# Neural-network predictions (not calculations)

Hf2H7S4NaSc2 [Pnma]
functional: ML-r²SCAN with spin–orbit coupling
r2SCAN+SOC band gap: 1.64 eV

NiIn6 [C2/m]
functional: ML-DFT-r2SCAN
cohesive energy with SOC: 2.58 eV per atom

Cr2Mo2V5 [P-1]
functional: ML-DFT-r2SCAN
interband imaginary permittivity ε″ at 3 eV: 24.3

Na12CuNi5PdPt5 [Cmmm]
functional: ML-DFT-r2SCAN
lowest free-carrier plasma energy: 1.60 eV